Q: What does ML-r²SCAN+rVV10 give for a-Al₀.₈₄Sc₀.₁₆O₀.₇₆₆N₀.₄₉ (remark: a learned potential made the glass)?
A: The Young's modulus is 177 GPa.

Task: estimate the ML-r²SCAN+rVV10 result for amorphous Al67Hf18Ti15 oxide (remark: a learned potential made the glass).
Answer: Young's modulus 155 GPa

Q: What does ML-r²SCAN+rVV10 give for amorphous Zr42Si42La16 oxide (remark: a learned potential made the glass)?
A: The Young's modulus is 92 GPa.

Q: What does ML-r²SCAN+rVV10 give for a-As₄₁Sb₁₉Te₆S₃₄ (at.%) (remark: a learned potential made the glass)?
A: The Young's modulus is 20.8 GPa.

Q: What does ML-r²SCAN+rVV10 give for a-Ge₁₉Si₄₃S₃₈ (at.%) (remark: a learned potential made the glass)?
A: The Young's modulus is 51.5 GPa.

Q: What does ML-r²SCAN+rVV10 give for a-(In₂O₃)₀.₆₁₇(SiO₂)₀.₂₁₇(ZnO)₀.₁₁₇(Y₂O₃)₀.₀₅ (remark: a learned potential made the glass)?
A: The Young's modulus is 102 GPa.

Task: estimate the ML-r²SCAN+rVV10 result for a-(Ga₂O₃)₀.₆₉(Al₂O₃)₀.₃₁ (remark: a learned potential made the glass).
Answer: Young's modulus 127 GPa

Q: What does ML-r²SCAN+rVV10 give for a-As₂₈Sb₅₃Te₁₉ (at.%) (remark: a learned potential made the glass)?
A: The Young's modulus is 28.9 GPa.